* magnesium fluoride (100) (P42/mnm) with a KPrTe2(10-14) (R-3m) overlayer: ML-r²SCAN+rVV10 (remark: this method failed a lab check) interface separation energy 0.50 J m⁻²
* hafnium oxide (100) (P42/nmc) with a SrP(10-10) (P-62m) overlayer: ML-r²SCAN+rVV10 (remark: this method failed a lab check) interface separation energy 1.56 J m⁻²
* Sr4As2O(001) (I4/mmm) with an aluminum nitride (11-20) (P63mc) overlayer: ML-r²SCAN+rVV10 (remark: this method failed a lab check) interface separation energy 1.02 J m⁻²
* lanthanum aluminate (100) (Pm-3m) with a cesium sulfide (001) (Pnma) overlayer: ML-r²SCAN+rVV10 (remark: this method failed a lab check) interface separation energy 0.94 J m⁻²
* lithium orthoniobate (110) (I-43m) with a calcium stannate (010) (Pnma) overlayer, lattice match 2: ML-r²SCAN+rVV10 (remark: this method failed a lab check) interface separation energy 1.49 J m⁻²
* Sr2MgAs2(110) (I4/mmm) with a barium oxide (100) (Fm-3m) overlayer, lattice match 3: ML-r²SCAN+rVV10 (remark: this method failed a lab check) interface separation energy 0.73 J m⁻²
* Im-3m Cr(110) on P4mm BaTiO3(110): ML-r²SCAN+rVV10 (remark: this method failed a lab check) interface separation energy 2.09 J m⁻²
* Sr3SnO(100) (Pm-3m) with a ScPt3(100) (Pm-3m) overlayer: ML-r²SCAN+rVV10 (remark: this method failed a lab check) interface separation energy 2.56 J m⁻²